Crystal; Space group; Theory; Hole mass [m_e]
HgAl4P4S; #160; ML-r2SCAN+rVV10; 0.9
Ca2TaMoO6; #14; ML-r2SCAN+U; 4
Ba2VN3; #15; ML-r2SCAN; 2.1
Mn(SO4)2; #12; ML-r2SCAN; 9
K2VO4; #62; ML-r2SCAN+U; 8
Lu3PO6; Cmc21; ML-r2SCAN; 1.8
C3H9NO3S; #19; ML-r2SCAN+rVV10; 12
GaAlSiO4; #161; ML-r2SCAN; 4
BaLaAlO4; #107; ML-r2SCAN; 1.9
B2H9C6NO3; #4; ML-r2SCAN; 6
Ba2SrScIn5Se12; #1; ML-r2SCAN+rVV10; 1.4
C13H12O6; #4; ML-r2SCAN+rVV10; 10
InUSe2Cl; #11; ML-r2SCAN+rVV10; 2.8
KB21H18; C2; ML-r2SCAN; 16
LaY2TeO8; #10; ML-r2SCAN; 4
CsSnBr2F; P21/m; ML-r2SCAN+rVV10; 1.4
BaBe(PO4)F; Cc; ML-r2SCAN; 8
Rb2V4O9; I-42d; ML-r2SCAN+U; 18
AsI3Cl3F3; #2; ML-r2SCAN+rVV10; 2.6
NdScO2Se; #4; ML-r2SCAN; 0.9
Bi2ScGaS6; #5; ML-r2SCAN; 0.9
YGaTeSe; R3m; ML-r2SCAN+rVV10; 0.25
Mg3Bi8Sb4Te21; #1; ML-r2SCAN; 0.6
NaAl4CuSe6S; #166; ML-r2SCAN+rVV10; 1.5
Sr(ClO3)2·H2O; #15; ML-r2SCAN; 8
Cs5TlBr6; #12; ML-r2SCAN+rVV10; 8
Bi2InO2S2Cl; #139; ML-r2SCAN+rVV10; 0.9
SrCoCl5; #221; ML-r2SCAN+U; 2.0
Sr8La7ScCd8Sb8O48; I4mm; ML-r2SCAN; 2.0
C6H16I2N2Hg; #15; ML-r2SCAN+rVV10; 2.8
Re2Ge3PtCl18; Cmcm; ML-r2SCAN+rVV10; 11
MgBrCl; #36; ML-r2SCAN+rVV10; 2.2